In place of calculations or measurements, all entries below give a machine-learned model's estimate of what the named method would yield. Some random noise has been added.

System: the vacancy-centred Sb2SnV cluster in diamond-cubic Ge (Fd-3m) (remark: all defects neutral); functional: estimated HSE06; total binding energy: 4.0 eV.
For the segregation energy (dopant energy at the best interface site minus that inside the semiconductor) for one C atom in place of a host Si atom sitting between the RuO₂ film and the SiGe(110) surface (remark: an idealized interface), the estimated r2SCAN value is -0.8 eV.
Estimated HSE06 trap binding energy (last interstitial only, all species neutral, positive if trapped) for a vacancy whose nearest neighbours include three Bi in diamond-cubic Ge (No. 227) after capturing an extra Ag atom between lattice sites: 1.5 eV.
In the estimated r2SCAN description of one S atom in place of a host Si atom at the boundary between Si(001) and a film of HfRu (relaxed from COD 1538250) (remark: an idealized interface), the best-site segregation energy (interface minus semiconductor interior) is -2.0 eV.
This section concerns the Se_Si substitutional defect at the boundary between Si(111) and a film of IrO₂ (remark: an idealized interface), whose segregation energy (minimum dopant energy over interface sites minus its energy within the semiconductor) in estimated r2SCAN is -3.2 eV.
According to estimated r2SCAN+rVV10, the relaxed separation work (lower of the values for leaving the impurity on the film or on the substrate) for Ir(111) on ruthenium diboride-type RuB₂(110) with B at 13.7 atoms per nm² where the two meet (remark: this method has passed no lab check, and failed one on pairs that react) equals 3.7 J/m².
Note that the estimated HSE06 capture energy (drop in energy on adding one neutral interstitial to the neutral cluster) for the defect in Si made by adding the Pt_i defect to a vacant site bordered by three Mg in substitutional positions is 2.94 eV.
The table lists the estimated r2SCAN segregation energy per atom (most stable interface position minus a position inside the semiconductor) for an interstitial C atom at the interface that Si(111) forms with Pd (remark: an idealized interface) as -1.6 eV.
If you need the relaxed work of separation (cost per unit area of detaching the film, with the impurity on the more favourable face) for W(110) on Hf-terminated aluminium diboride-type HfB₂(0001) with an amount of F equivalent to 2/3 ML trapped beneath the film (remark: not checked against measurements), estimated r2SCAN gives 0.22 J/m².
For the E$_{bind}$ for neutral defects (energy released on pairing) of As on O's site next to Ga on Cu's site in Cu2O (Pn-3m), estimated HSE06 yields 1.4 eV.
Within the estimated HSE06 approximation, the binding energy for neutral defects (isolated defects minus complex) for the complex formed by an aluminum self-interstitial and a bismuth dopant on an oxygen site in theta-aluminum(III) oxide takes the value about 3.3 eV.
Method: estimated HSE06; property: binding energy (positive if they attract) (between neutral defects); structure: arsenic-site bromine paired with aluminum-site hafnium in zinc-blende aluminum arsenide (F-43m); value: 0.4 eV.
The entry for the H_i defect where RhSi meets Si(110) (remark: an idealized interface) records the estimated r2SCAN best-site segregation energy as -1.1 eV.
